Estimates, from a fitted model

Columns: ML-estimated band gap [eV]; ML-estimated polycrystalline shear modulus [GPa]
Yb3Si2AgS9: 2.06, 26.6
Cs3Ta2Se11Ge: 1.52, 9.0
RbZr2P3O12: 5.67, 44.6
YbScFe2S6: 0.81, 31.6
CsCr2LiO7: 2.27, 10.9
K2La2Sb2Se9: 1.48, 14.0
Sm2InNbO7: 3.83, 75
La3Sm2Rh2S2O5: 1.64, 49.5
orthorhombic Cs2Sr3(P2O7)2 (P212121, No. 19): 6.62, 22.6
Ba10PbAu6O18F6: 2.35, 26.8
BaLa2HgS5: 2.39, 27.8
In0.27Fe0.73N: 0.60, 54
H6Ir2PbN4O2: 2.05, 22.6
ZnH2Se2: 3.47, 10.1
tetragonal CeNCl (P4/nmm, No. 129): 2.70, 42.1
Hf0.95Sn0.05O2: 5.74, 101